Predictions of a model fitted to DFT for possibly hypothetical materials.

Within ML-r2SCAN, Ni4Li2O5 [P-3m1] is found to have a predicted band-gap energy of 2.65 eV.

RuCoZr7Hf2Li2N15 [Imm2] was studied in ML-r2SCAN, where its predicted band-gap energy equals 0.13 eV.